These calculated values have been blurred a little, so none is exact

approximate DFT-HSE06 gives Ba on Hf's site next to Ba on Hf's site in monoclinic HfO2 in P21/c (remark: a lower state of Ba_Hf–Ba_Hf(+1) may be missing; the host may rearrange around Ba_Hf(+1); a lower state of Ba_Hf(+1) may be missing; the host may rearrange around Ba_Hf(0)) a pairing energy ((Ba_Hf–Ba_Hf)^• formed from Ba_Hf^× + Ba_Hf^•, positive = bound) of 2.12 eV.